{"compound": "F₆FePt", "space_group": "No. 148", "system": "F interstitial (Fᵢ)", "method": "ML-r²SCAN with HSE06 band edges", "remark": "further charges may be stable", "transition level above valence band (0/-1) [eV]": 1.45}
{"compound": "Br₁₀Fr₁₂I₂₀Mg₁₂S₉Sn₆", "space_group": "No. 8", "method": "ML-G0W0 with spin-orbit coupling", "predicted band gap [eV]": 2.87}
{"compound": "C₂Sc", "space_group": "No. 227", "method": "ML-r2SCAN", "phonon-limited resistivity at 300 K [μΩ cm]": 14.6}
{"compound": "P2N3H", "space_group": "Cmc21", "method": "ML-r²SCAN+rVV10", "static dielectric constant": 7.0}
{"compound": "non-crystalline C₆₁B₂₅N₁₄ (ρ = 3.259 g/cm³)", "method": "ML-r²SCAN+rVV10", "remark": "a learned potential made the glass", "Young's modulus [GPa]": 670}
{"compound": "hexagonal GaN(101̄0)/CdAs₂O₆(101̄2) heterostructure", "method": "ML-r²SCAN+rVV10 with HSE06 band edges", "valence offset (film less substrate) [eV]": 2.03}
{"compound": "C₁₃H₁₁CdNO₇", "space_group": "No. 2", "method": "ML-r²SCAN+rVV10, averaged at 300 K", "mean hole mass [mₑ]": 11.9}
{"compound": "B₄CN₄O₂", "space_group": "No. 2", "system": "neutral N vacancy (V_N), μ_N at the N-rich limit", "method": "ML-r2SCAN", "formation energy [eV]": 6.24}
{"compound": "CuGe₄Hf₃ScSe₁₂", "space_group": "No. 4", "method": "ML-r²SCAN and r²SCAN+rVV10", "electronic permittivity": 10.3}
{"compound": "amorphous As48Se52", "method": "ML-r²SCAN+D3", "remark": "a learned potential made the glass", "predicted gap without tail states [eV]": 1.64}
{"compound": "CdCuGaS₃", "space_group": "No. 8", "system": "Mg atom occupying a Cu lattice site (Mg_Cu), under the most favorable growth conditions for the defect", "method": "ML-r²SCAN with HSE06 band edges", "remark": "further charges may be stable", "formation energy with Fermi level in mid gap [eV]": 0.16}
{"compound": "Ca6CoAg3Sn4Ir3", "space_group": "P4mm", "system": "(101) surface", "method": "ML-r2SCAN", "surface energy [J/m2]": 0.90}
{"compound": "Rh₁₂ScSi₈Y", "space_group": "No. 55", "method": "ML-r2SCAN", "plasma frequency [eV]": 2.55}
{"compound": "amorphous Tm2O3 on Si", "method": "ML-r²SCAN with hybrid band edges, after melting in r²SCAN", "remark": "this method failed a lab check; 4f levels left out", "electron barrier [eV]": 1.60}
{"compound": "PdBi₂/BeTe(110) Schottky contact", "method": "ML-r²SCAN with HSE06 band edges", "remark": "this method failed a lab check", "electron barrier [eV]": 1.78}
{"compound": "HfNbNiZr", "space_group": "No. 1", "method": "ML-r2SCAN", "predicted band gap [eV]": 0.00}
{"compound": "Cu₄NiPd₄", "space_group": "No. 139", "method": "ML-r2SCAN", "predicted band gap [eV]": 0.00}
{"compound": "Ga₂₀Ni₄Np₃Sc₉", "space_group": "No. 38", "method": "ML-PBEsol", "bulk modulus [GPa]": 101}
{"compound": "Al₃O₇P", "space_group": "No. 160", "method": "ML-HSE06", "predicted band gap [eV]": 7.31}
{"compound": "AlAs0.5P0.5/Zn0.9375Mg0.0625Se on GaAs(001)", "method": "ML-HSE06+SOC", "remark": "this method failed a lab check", "electron barrier from the first layer into the second [eV]": 0.10}
{"compound": "VIr₃(100) on a CaMgC₂O₆(101̄1) substrate", "method": "ML-r²SCAN+rVV10", "remark": "this method failed a lab check", "work of separation [J/m²]": 0.91}
{"compound": "TiSe/AlGaSb₂(110) Schottky contact", "method": "ML-r²SCAN with HSE06 band edges", "remark": "this method failed a lab check", "electron barrier [eV]": 0.68}
{"compound": "O₆SbSrTe", "space_group": "No. 1", "method": "ML-r²SCAN+U", "hole mass [m_e]": 8.5}
{"compound": "Hf₂O₃Se", "space_group": "No. 4", "method": "ML-r²SCAN+rVV10", "shear modulus [GPa]": 78}